| Formula | Symmetry | Theory | Young's modulus E [GPa] |
|---|---|---|---|
| Ti11Co4Ga9 | Cmmm | ML-r2SCAN | 197 |